Surrogate-model predictions

We ran surrogate r²SCAN+rVV10 on MoP(101̄0) [P6̄m2] on a Si(110) [Fd3̄m] substrate (remark: this method failed a lab check: work of separation) and found that its work of separation is 2.24 J/m². We ran surrogate r²SCAN+rVV10 on P6/mmm MgB2(10-11) on R-3m RbLaSe2(10-14) (remark: this method failed a lab check: work of separation) and found that its work of separation is 0.88 J/m². We ran surrogate r²SCAN+rVV10 on Rh(111) [Fm3̄m] on a BaSi₂O₅(100) [Pnma] substrate (remark: this method failed a lab check: work of separation) and found that its work of separation is 0.42 J/m². We ran surrogate r²SCAN+rVV10 on SiC(100) [F4̄3m] on a NdSe₂(100) [P2₁/c] substrate and found that its work of separation is 2.42 J/m². When ScPd₃(111) [Pm3̄m] on a Ti₂InN(0001) [P6₃/mmc] substrate is calculated with surrogate r²SCAN+rVV10, the work of separation is 4.32 J/m². We ran surrogate r²SCAN+rVV10 on Fm-3m NbC(100) on Pm-3m YAg(100) and found that its work of separation is 2.84 J/m². When DyH₂(110) [Fm3̄m] on a HfZrO₄(102̄) [P2₁] [ferroelectric hafnia (210)] substrate is calculated with surrogate r²SCAN+rVV10 (remark: this method failed a lab check: work of separation), the work of separation is 1.71 J/m². When P63/mmc Ti(0001) on Fm-3m K2SiF6(110) is calculated with surrogate r²SCAN+rVV10 (remark: this method failed a lab check: work of separation), the work of separation is 0.5 J/m².